ML estimates (not calculations)

formula	symmetry	theory	resistivity at 300 K [μΩ cm]
CaLa5Zn4	P4/mmm	ML-GGA-PBEsol	102
Ta5NS	I4mm, #107	ML-GGA-PBEsol	29.4
LaAu5Zn	Pnma, #62	ML-r²SCAN	40.2
Zr3Mn9Al2Zn3O13	R3m, #160	ML-r²SCAN	67
CeY3Re2N6	Pm-3m, #221	ML-GGA-PBEsol	38.6
LaPdGe	P42/mnm, #136	ML-r²SCAN	100
BaGa	Cmcm, #63	ML-r²SCAN	90
Hf6DyN5	C2/m	ML-r²SCAN	45.7
SrAu3Si2	Cmcm, #63	ML-r²SCAN	50
Ta5Sn3	I4/m, #87	ML-r²SCAN	73
Mg2Sn	Pnma	ML-r²SCAN	43.2
Zr5TiC6	C2/m, #12	ML-r²SCAN	20.0